However they are worded, all statements below give machine-learned estimates of the named method's results, not calculations or measurements. Some random noise has been added.

[surrogate hybrid DFT (HSE06)] The interstitial trapping energy (energy before capture minus energy after, neutral charge states throughout) for the complex formed when the Zr interstitial joins a monovacancy with one Te substituted in its first shell in diamond-cubic Ge (Fd-3m) is about 2.7 eV.
The surrogate hybrid DFT (HSE06) trap binding energy (last interstitial only, all species neutral, positive if trapped) for the complex formed when an interstitial B atom joins a vacancy whose nearest neighbours include one Ga in Si-I is 6.8 eV.
Estimated segregation energy per atom (most stable interface position minus a position inside the semiconductor) for the VIr3/germanium (100) heterointerface hosting an extra Mo atom between lattice sites (remark: an idealized interface) (surrogate DFT (r2SCAN)): about -2.4 eV.
The binding energy (positive if they attract) (between neutral defects) for a complex of a gold atom occupying a scandium lattice site and the tantalum interstitial in cubic scandium oxide (Ia-3, cubic), according to surrogate hybrid DFT (HSE06), is about 6.5 eV.
The pairing energy for neutral pair from neutral constituents (> 0 is attractive) that surrogate hybrid DFT (HSE06) assigns to interstitial Pt next to interstitial Ru in wurtzite ZnO (P63mc) is about 1.3 eV.
Modelling an overlayer of chromium (110) on Ta-terminated tungsten carbide-structured tantalum nitride (0001) with 0.29 ML of H at the buried interface (remark: not checked against measurements) with surrogate DFT (r2SCAN), one finds that the relaxed adhesion energy (work per area to split the interface, minimized over which surface keeps the impurity) is 5.1 J/m².
For the S_Te-Pd_i complex in zinc blende CdTe, the surrogate hybrid DFT (HSE06) pair binding energy (positive if bound) for neutral defects is 0.1 eV.
